Estimates for ideal, clean interfaces

At the estimated r²SCAN+rVV10 level, orthorhombic LaLuO3(100) with a cubic FeRh(110) overlayer (remark: this method failed a lab check: work of separation) shows a separation work of 1.87 J/m2.
At the estimated r²SCAN+rVV10 level, Fddd TiSi2(010) on P4/mcc NbTe4(111) shows a separation work of 1.54 J/m2.
According to estimated r²SCAN+rVV10, Fm-3m Co2MnSi(211) on Fm-3m Au(100) has a separation work of 2.98 J/m2.
According to estimated r²SCAN+rVV10, cubic KBr(100) with a cubic Rb2TeCl6(100) overlayer has a separation work of 0.18 J/m2.
According to estimated r²SCAN+rVV10, Fm-3m Pd(111) on P4/mmm TiAl(001) has a separation work of 5.52 J/m2.
At the estimated r²SCAN+rVV10 level, tetragonal VNi3(112) with a hexagonal Ti(10-11) overlayer shows a separation work of 4.98 J/m2.
At the estimated r²SCAN+rVV10 level, I4/mcm Ta5Si3(110) on Cmcm BaZnOS(110) (remark: this method failed a lab check: work of separation) shows a separation work of 2.54 J/m2.
According to estimated r²SCAN+rVV10, rhombohedral Y2C(10-14) with a cubic Laves phase MgCu2(110) overlayer has a separation work of 2.53 J/m2.
According to estimated r²SCAN+rVV10, Im-3m Nb(111) on Pm-3m CuAu3(110) has a separation work of 4.18 J/m2.
According to estimated r²SCAN+rVV10, face-centered cubic Pd(110) with a cubic Nb3Al2C(110) overlayer has a separation work of 4.89 J/m2.
According to estimated r²SCAN+rVV10, orthorhombic Sc2Te3(001) with a cubic BaZrO3(110) overlayer has a separation work of 1.47 J/m2.
At the estimated r²SCAN+rVV10 level, orthorhombic WTe2(001) with a hexagonal Ru(0001) overlayer shows a separation work of 1.71 J/m2.
At the estimated r²SCAN+rVV10 level, P4/nmm SrTiN2(001) on P-3m1 CaZn2P2(10-11) shows a separation work of 1.11 J/m2.
At the estimated r²SCAN+rVV10 level, CsCl-type VTc(110) with a body-centered cubic W(110) overlayer shows a separation work of 5.89 J/m2.
At the estimated r²SCAN+rVV10 level, hexagonal SrPd5(0001) with a tetragonal Hf2Si(001) overlayer shows a separation work of 5.02 J/m2.
At the estimated r²SCAN+rVV10 level, P4/mmm FePt(101) on R-3m MoB2(10-14) shows a separation work of 3.27 J/m2.
At the estimated r²SCAN+rVV10 level, tetragonal ZnGa2S4(100) with an orthorhombic InI(010) overlayer shows a separation work of 0.23 J/m2.
According to estimated r²SCAN+rVV10, tetragonal ZnGa2Te4(100) with a bcc Cs(100) overlayer (remark: this method failed a lab check: work of separation) has a separation work of 1.14 J/m2.
At the estimated r²SCAN+rVV10 level, β-DyH2(110) with a D03-ordered Fe3Al(110) overlayer shows a separation work of 2.07 J/m2.
At the estimated r²SCAN+rVV10 level, rhombohedral LiPb(10-11) with a monoclinic CoGe(110) overlayer shows a separation work of 1.73 J/m2.
According to estimated r²SCAN+rVV10, zircon-type HfSiO4(100) with a tetragonal WSi2(110) overlayer (remark: this method failed a lab check: work of separation) has a separation work of 0.93 J/m2.
At the estimated r²SCAN+rVV10 level, P-3m1 Sb2Te(0001) on R-3m PdCoO2(01-15) shows a separation work of 1.69 J/m2.
At the estimated r²SCAN+rVV10 level, triclinic HfZrO4(110) [baddeleyite (110)] with a hexagonal NdGa2(0001) overlayer (remark: this method failed a lab check: work of separation) shows a separation work of 1.85 J/m2.
At the estimated r²SCAN+rVV10 level, foordite SnNb2O6(100) with a hexagonal LaZn5(0001) overlayer (remark: this method failed a lab check: work of separation) shows a separation work of 1.27 J/m2.